Formula	Theory	Remark	Elastic modulus [GPa]
amorphous In68N32 oxide	ML-r2SCAN+rVV10	a learned potential made the glass	89
antimony-sulfur glass (55 at.% Sb and 45 at.% S)	ML-r2SCAN+rVV10	a learned potential made the glass	23.2
Hf₂₈.₁Zn₅.₃Si₁.₈O₆₄.₉ glass	ML-r2SCAN+rVV10	a learned potential made the glass	140
iron-yttrium-silicon-boron glass (69 at.% Fe, 12 at.% Y, 7 at.% Si and 12 at.% B)	ML-DFT-r2SCAN	a learned potential made the glass; the modulus is about 15% above a fully relaxed glass's	118
cobalt-hafnium-boron glass (68 at.% Co, 6 at.% Hf and 26 at.% B)	ML-DFT-r2SCAN	a learned potential made the glass; the modulus is about 15% above a fully relaxed glass's	192
tantalum-copper glass (63 at.% Ta and 37 at.% Cu)	ML-DFT-r2SCAN	a learned potential made the glass; the modulus is about 15% above a fully relaxed glass's	129
Si₁₉.₁Zr₇.₇Ta₆.₇O₅₈.₅N₈ glass	ML-r2SCAN+rVV10	a learned potential made the glass	89
amorphous In57Si25Sn12Mg6 oxide	ML-r2SCAN+rVV10	a learned potential made the glass	99